# Predictions of a model fitted to DFT for known or invented materials (not first-principles results)

When the cubic KCl(110)/cubic CuCl(100) heterointerface, fit 2 is calculated with ML-r²SCAN+rVV10 with HSE06 band edges, the valence band offset E<sub>v</sub>(KCl) − E<sub>v</sub>(CuCl) is -2.78 eV. When the V<sub>2</sub>O<sub>5</sub>(001)–Tl(0001) interface is calculated with ML-r²SCAN+rVV10 (remark: this method failed a lab check), the work of separation is 0.81 J/m². We ran ML-r²SCAN on the (40-3) surface plane of C<sub>8</sub>Ga<sub>3</sub> [C2/m] and found that its E<sub>vac</sub> − E<sub>F</sub> is 4.27 eV. When the (102) surface plane of Nb<sub>9</sub>O<sub>21</sub>(AsO<sub>4</sub>) [I-4] (from the bulk band edges) is calculated with ML-HSE06, the ionisation energy is 8.96 eV. We ran ML-HSE06 on a substitutional cadmium impurity at the silver site in KBaAgAuC<sub>4</sub> [P-1] (remark: further charges may be stable) and found that its transition level ε(−1/0) measured from the VBM is 1.14 eV. We ran ML-HSE06 on Na<sub>2</sub>Ag<sub>3</sub>ReO<sub>6</sub> [C2/m] (remark: without LO-TO splitting) and found that its top zone-centre optical mode is 795 1/cm. We ran ML-r²SCAN on YHf<sub>7</sub>Sc<sub>4</sub>Nb<sub>4</sub>Os<sub>16</sub> [P4<sub>2</sub>mc] and found that its bulk modulus B is 229 GPa. When the (031) surface plane of CuSi<sub>2</sub>O<sub>5</sub> [Pbam] (from the bulk band edges) is calculated with ML-r²SCAN+U, the ionisation energy is 7.45 eV. When the Hg<sub>0.1875</sub>Zn<sub>0.8125</sub>S<sub>0.75</sub>Te<sub>0.25</sub>–Zn<sub>0.8125</sub>Cd<sub>0.1875</sub>Se heterointerface on Ge(001) is calculated with ML-HSE06 + SOC (remark: this method failed a lab check), the valence band offset E<sub>v</sub>(Hg<sub>0.1875</sub>Zn<sub>0.8125</sub>S<sub>0.75</sub>Te<sub>0.25</sub>) − E<sub>v</sub>(Zn<sub>0.8125</sub>Cd<sub>0.1875</sub>Se) is 0.21 eV. We ran ML-HSE06 + SOC on the GaAs<sub>0.875</sub>P<sub>0.125</sub>–In<sub>0.8125</sub>Ga<sub>0.1875</sub>P heterointerface on GaAs(110) (remark: this method failed a lab check) and found that its valence band offset E<sub>v</sub>(GaAs<sub>0.875</sub>P<sub>0.125</sub>) − E<sub>v</sub>(In<sub>0.8125</sub>Ga<sub>0.1875</sub>P) is 0.25 eV. We ran ML-r²SCAN on MgZrNi2 [P4/mmm] and found that its plasma frequency ω<sub>p</sub> is 5.21 eV. We ran ML-r²SCAN+rVV10 on melt-quenched amorphous WSiGeON (20.9 at.% W, 5.8 at.% Si, 1.1 at.% Ge, 63.5 at.% O and 8.7 at.% N) (remark: a learned potential made the glass) and found that its ΔE<sub>form</sub> is -2.19 eV atom⁻¹.